# Output of a DFT surrogate for real and hypothetical materials

amorphous W57Al18Nb25 | ML-r²SCAN (remark: a learned potential made the glass) | formation energy 0.2 eV/atom
melt-quenched amorphous Hf<sub>26.8</sub>Mg<sub>5.4</sub>Al<sub>3.6</sub>O<sub>64.3</sub> | ML-r2SCAN+rVV10 (remark: a learned potential made the glass) | formation energy -3.6 eV/atom
amorphous Te64Co36 oxide | ML-r2SCAN+rVV10 (remark: a learned potential made the glass) | formation energy -1.2 eV/atom
a-ZrNiB (atomic ratio Zr:Ni:B = 66:19:15) | ML-r²SCAN (remark: a learned potential made the glass) | formation energy -0.2 eV/atom
amorphous As39Si10Te51 | ML-r2SCAN+rVV10 (remark: a learned potential made the glass) | formation energy 0.1 eV/atom
melt-quenched amorphous B<sub>26.4</sub>Si<sub>6.8</sub>Ge<sub>4.5</sub>O<sub>62.3</sub> | ML-r2SCAN+rVV10 (remark: a learned potential made the glass) | formation energy -2.5 eV/atom
melt-quenched amorphous BC (atomic ratio B:C = 85:15, mass density 1.886 g cm⁻³) | ML-r2SCAN+rVV10 (remark: a learned potential made the glass) | formation energy 0.4 eV/atom
amorphous Sn20Se36Mg44 | ML-r2SCAN+rVV10 (remark: a learned potential made the glass) | formation energy -0.9 eV/atom
amorphous In68Mg32 oxide | ML-r2SCAN+rVV10 (remark: a learned potential made the glass) | formation energy -2.1 eV/atom
melt-quenched amorphous Al–Ti–Ba–O–N (26.6 at.% Al, 9.2 at.% Ti, 7.8 at.% Ba, 37.2 at.% O and 19.2 at.% N) | ML-r2SCAN+rVV10 (remark: a learned potential made the glass) | formation energy -2.6 eV/atom
melt-quenched amorphous In<sub>17.8</sub>Ga<sub>14.7</sub>Ge<sub>6.2</sub>O<sub>61.2</sub> | ML-r2SCAN+rVV10 (remark: a learned potential made the glass) | formation energy -1.9 eV/atom
melt-quenched amorphous BC (atomic ratio B:C = 22:78, mass density 2.777 g cm⁻³) | ML-r2SCAN+rVV10 (remark: a learned potential made the glass) | formation energy 0.5 eV/atom
amorphous B49Ni35Ta16 oxide | ML-r2SCAN+rVV10 (remark: a learned potential made the glass) | formation energy -2.4 eV/atom
amorphous Ga72Zn20Sn8 oxide | ML-r2SCAN+rVV10 (remark: a learned potential made the glass) | formation energy -1.9 eV/atom
melt-quenched amorphous Hf<sub>20.1</sub>Ga<sub>7.6</sub>Si<sub>6.9</sub>O<sub>65.4</sub> | ML-r2SCAN+rVV10 (remark: a learned potential made the glass) | formation energy -3.2 eV/atom
melt-quenched amorphous La<sub>27.3</sub>Sn<sub>10.6</sub>O<sub>62.1</sub> | ML-r2SCAN+rVV10 (remark: a learned potential made the glass) | formation energy -3.1 eV/atom